Output of a DFT surrogate for materials that may not exist (not simulated directly)

We ran ML-r²SCAN+rVV10 on Rb3Np2ZrS6 (No. 12) and found that its ω_p,max is 2.0 eV.
We ran ML-r2SCAN meta-GGA on a (212)-oriented Sm2Bi2PdPt surface (No. 123) and found that its direction-averaged surface stress (tensile positive) is 1.2 N/m.
When YCo3SiB3O11 (No. 58) is calculated with ML-r²SCAN+U, the estimated volumetric deformation potential of the energy gap is 2.2 eV.
We ran ML-r²SCAN+rVV10 shifted to the HSE06 gap on Bi6B3N2O5F23 (No. 15) and found that its lowest photon energy with direct absorption coefficient α_dir ≥ 10 μm⁻¹ is 5.4 eV.
We ran ML-r²SCAN+U on Cs2MnU3O12 (No. 166) and found that its energy separation to the next valence band of the same spin is 0.03 eV.
We ran ML-r2SCAN meta-GGA on Ni3PdSi4 (No. 6) and found that its volume-normalised absorption cross-section of a small spherical particle in water over 700–1350 nm is 7.3 μm²/μm³.
We ran ML-r2SCAN meta-GGA on SrCo3 (No. 166) and found that its CIELAB lightness is 76.
We ran ML-r²SCAN+rVV10 on C24H30Dy2O18P6 (P-1) and found that its elastic modulus c66 is 11 GPa.